Rough figures, taken from calculations and perturbed at random

monoclinic hafnium oxide (No. 14), F$_{i}$–Ba$_{Hf}$ | approximate HSE (remark: Ba_Hf–F_i can rearrange into a lower defect; F_i can rearrange into a lower defect) | binding energy of the complex for Ba$_{Hf}$′′ + F$_{i}$′ ⇌ (Ba$_{Hf}$-F$_{i}$)′′′ (positive means attraction) 0.73 eV
diamond cubic Si (Fd-3m), Bi on Si's site next to Sn on Si's site | approximate HSE | binding energy of the complex for Bi$_{Si}^{•}$ + Sn$_{Si}^{×}$ ⇌ (Bi$_{Si}$-Sn$_{Si}$)$^{•}$ (positive means attraction) 0.04 eV
wurtzite gallium nitride (No. 186), Si$_{Ga}$–Mg$_{Ga}$ | approximate HSE | binding energy of the complex for Fermi level at the valence band maximum (positive means attraction) 0.53 eV
wurtzite aluminum nitride (No. 186), Zn$_{Al}$–Si$_{Al}$ | approximate HSE | binding energy of the complex for Fermi level at the conduction band minimum (positive means attraction) 0.46 eV
bixbyite yttrium oxide, V$_{O}$–F$_{O}$ | approximate HSE | binding energy of the complex for Fermi level in the middle of the gap (positive means attraction) -0.65 eV
beta-Si3N4 (P63/m), Al on Si's site next to Mg on Si's site | approximate HSE | binding energy of the complex for Al$_{Si}$′ + Mg$_{Si}$′ ⇌ (Al$_{Si}$-Mg$_{Si}$)′′ (positive means attraction) -0.18 eV
B4 zinc oxide, S$_{O}$–Na$_{Zn}$ | approximate HSE (remark: Na_Zn–S_O(+5) can rearrange into a lower defect; the host may rearrange around Na_Zn–S_O(+5); Na_Zn–S_O(+5) may not be converged; a level of Na_Zn may be missing; the host may rearrange around S_O(+2)) | binding energy of the complex for Fermi level at the valence band maximum (positive means attraction) 4.33 eV
ordered Hf$_{0.5}$Zr$_{0.5}$O$_{2}$ (No. 7), Y$_{Zr}$–C$_{O}$, ordered alloy phase | approximate HSE | binding energy of the complex for neutral defects (positive means attraction) 2.67 eV